Output of a DFT surrogate for possibly hypothetical materials (not simulated directly).

* Pt (space group Fm-3m), dilute Pd solute: ML-r2SCAN heat of solution with respect to the pure elemental solute -0.21 eV
* La (space group P6/mmm), dilute Ga solute: ML-r2SCAN heat of solution with respect to the pure elemental solute -0.94 eV